Output of a DFT surrogate for possibly hypothetical materials:

With ML-DFT-PBEsol, we obtain for Co7Ge4 (space group Cmcm) a resistivity at 300 K of 72 μΩ cm.
Calculations on WAlGe (space group C2/c) with ML-DFT-r2SCAN yield a resistivity at 300 K of 48 μΩ cm.
With ML-DFT-r2SCAN, we obtain for Mg2Ag2B (space group Cmce) a resistivity at 300 K of 9.4 μΩ cm.
With ML-DFT-r2SCAN, we obtain for Ti<sub>3</sub>Mn<sub>5</sub>Al (space group I-42m) a resistivity at 300 K of 80 μΩ cm.
With ML-PBEsol + spin-orbit coupling, we obtain for V<sub>6</sub>GaBMo<sub>6</sub>W<sub>10</sub> (space group Cmcm) a resistivity at 300 K of 19.0 μΩ cm.
With ML-DFT-r2SCAN, we obtain for LaHfAlCo<sub>6</sub> (space group I-43m) a resistivity at 300 K of 83 μΩ cm.
With ML-DFT-r2SCAN, we obtain for RhPt<sub>9</sub>AgGeSb<sub>2</sub> (space group Amm2) a resistivity at 300 K of 31.2 μΩ cm.
With ML-DFT-r2SCAN, we obtain for Be<sub>2</sub>In<sub>2</sub>Sn<sub>2</sub>Bi (space group P-3m1) a resistivity at 300 K of 24.8 μΩ cm.